Estimates, from a fitted model

Columns: ML-estimated electrical resistivity [μΩ cm]; ML-estimated α_L [10⁻⁶/K]; ML-estimated Debye temperature [kelvin]; ML-estimated volume per atom V₀ [Å³ per atom]
MgZr5As6 203 11 360 19.6
YbFe2P2 101 14 352 14.2
DySc0.1Fe1.9Ge2 252 12 338 16.4
K24Ge136 113 15 275 23
SrGa0.52Al0.48Ge 76 15 281 25
Co2GeRh 33.9 12 351 12.3
CaCuSb3 67 16 215 25
EuMn2Fe3P5 301 13 443 14.3